Estimates, from a fitted model

# ML-estimated bandgap [eV]; ML-estimated thermal conductivity k [W/(m K)]
Ti3Rb4B6O17: 3.53 2.7
RbPbBr2.6Cl0.4: 2.64 0.31
Ce8As0.4Sb1.6S15 (I4_1cd): 2.03 1.0
Ge0.24TePb0.76: 0.32 1.2
Ga3NaS5: 3.52 2.1
ZnSc1.92Au0.08S4: 1.99 3.1
CaN2P2: 2.76 6.4
Ga0.9989Cr0.0011N: 3.32 160
La0.1Li0.9MgAs: 1.36 3.9
Ga0.93In0.07As0.079Sb0.921: 0.63 7.9
NiK0.02Rb1.98O2: 2.65 1.9
PrOF: 5.58 4.9
RbAuI2.94O0.06: 1.04 0.46
CrCa3Se2O4 (P2_1/c): 1.39 2.4
Ho2SiSeO4: 3.40 2.3
KIn(IO3)4: 4.17 1.1
Pb0.4Ca0.3Sr0.24Ba0.06MoO4: 3.50 1.8
GdCo0.95Ni0.05B5S10: 2.22 2.4
W3Hg2Ag2O12: 2.97 1.2
Gd2Rb2S4Te2Zr: 1.66 0.8
PbNiLu2O6 (P2_1/c): 1.93 2.3
BeNa4P2: 1.86 2.9
Sn4Ta6MgB2O24: 3.44 1.6
InHg4As2.8I3.2: 1.60 0.47
LaAsOSe2: 1.31 1.5
In3.9Si0.1S5: 1.40 1.5
Cu0.4Li0.6WN2 (R3m): 1.13 14
Cs2AgBiBr3.86I2.14: 2.18 0.31
Cr3CuNa4O12: 1.75 1.8
SrLiMoS3: 1.33 1.8
ZnSrGeSe4: 2.45 1.0
Ba2Eu0.96Dy0.04TaO6 (I4/m): 3.75 2.9